Surrogate-model predictions

Crystal & Space group & System & Theory & Remark & Result \\
\hline
HfO2 & Pca21 & Sc on Hf's site next to Te on O's site & ML-predicted HSE06 hybrid DFT & shallow levels aren't counted & (1+/1-) thermodynamic transition level above the valence band edge 2.25 eV \\
4H-SiC & P63mc & As on Si's site next to Bi on Si's site & surrogate HSE06 hybrid DFT & - & E$_{bind}$ for ($\mathrm{As_{Si}}$-$\mathrm{Bi_{Si}}$) (q = +2) formed from $\mathrm{As_{Si}}$ (q = +1) + $\mathrm{Bi_{Si}}$ (q = +1) (positive means attraction) -0.44 eV \\